Rough figures, taken from calculations and perturbed at random

{"compound": "4H-SiC", "system": "1NN complex of H at an interstitial site with a vacant Si site", "method": "approximate HSE06", "remark": "v_Si–H_i can rearrange into a lower defect", "location of ε(0/-1) above the valence band edge [eV]": 0.96}
{"compound": "monoclinic HfO2", "system": "Nb at a site normally held by Hf and the Mg_Hf substitutional defect on neighbouring sites", "method": "approximate HSE06", "transition level above valence band (-2/-3) [eV]": 4.99}